Rough figures, taken from calculations and perturbed at random

approximate r2SCAN gives interstitial Cr in charge state 0 in diamond (remark: At the highest saddle the closed shell isn't the lowest electronic state) a hopping barrier for long-range diffusion (in all three dimensions) of 3.07 eV.

approximate r2SCAN predicts that S atom at an interstitial site [+2] in YF3 (orthorhombic) has a migration barrier (along [0 1 0]) of 1.09 eV.

approximate r2SCAN predicts that Zn on the B site paired with a B vacancy in the -4 charge state in zinc-blende BAs (remark: The guest and the vacancy have formal charges of one sign, so they may repel, and be kept together only by the definition; In r2SCAN a form with the empty site further from the guest, or the host further rearranged, lies up to 0.2 eV below the lowest compact form; The r2SCAN search in 216 sites also met a path whose top is at only about 3.1 eV) has a migration barrier (in all three dimensions) of 3.87 eV.

approximate r2SCAN gives diffusing Ga interstitials in the +3 charge state in rutile TiO2 a hopping barrier for long-range diffusion (along [0 0 1]) of 0.09 eV.

approximate HSE06 gives C on the O site paired with a O vacancy in charge state 0 in HfO2 (Pca21) (polar orthorhombic) a kinetic barrier to long-range diffusion (along [0 0 1]) of 1.84 eV.

approximate r2SCAN gives mobile interstitial W, q = 0 in GaP (zinc-blende) (remark: If the spin changes on the way, to 2 unpaired electrons, the barrier in r2SCAN in the smaller cell could be as low as 2.00 eV; If the spin changes on the way, to 4 unpaired electrons, the barrier in r2SCAN could be as low as 1.76 eV; If the spin changes on the way, to 4 unpaired electrons, the barrier in HSE06 could be as low as 1.84 eV) a migration barrier (in all three dimensions) of 2.25 eV.

approximate r2SCAN gives the Re_Ti–V_Ti complex in rock-salt TiN a rate-limiting migration barrier (in all three dimensions) of 4.08 eV.

approximate HSE06 gives Ti_Mg + V_Mg complex carrying total charge 0 in MgO (rock-salt) a migration barrier (in all three dimensions) of 3.37 eV.

approximate r2SCAN gives the -1 state of interstitially diffusing As in Y2O3 (bixbyite) a migration barrier (in all three dimensions) of 1.15 eV.

approximate HSE06 predicts that Cl(O) diffusing via V(O) [+1] in rutile GeO2 has a migration barrier (in all three dimensions) of 4.93 eV.

approximate HSE06 gives Br_int, q = +1 in ZrSiO4 (zircon-type) an energy barrier for diffusion (excluding formation) (along [0 0 1]) of 0.02 eV.

approximate r2SCAN gives Au migration by the interstitial mechanism in Sc2O3 (Ia-3) (bixbyite, charge +1) a migration barrier (in all three dimensions) of 1.25 eV.

approximate HSE06 predicts that Co interstitial [+1] in La2O3 (P-3m1) (hexagonal, unpaired electrons: 2) has a migration barrier (within the (0 0 1) plane) of 0.99 eV.

approximate r2SCAN predicts that vacancy-assisted Nb on Ni sites (with V_Ni) in NiSi (Pnma) (orthorhombic) has a migration barrier (along [0 1 0]) of 1.75 eV.

approximate r2SCAN gives Ag on the Al site paired with a Al vacancy in fcc Al an activation energy for migration (in all three dimensions) of 0.17 eV.

approximate HSE06 predicts that interstitial Ag atoms [+1] in BN (F-43m) (zinc-blende) has a migration enthalpy (in all three dimensions) of 1.34 eV.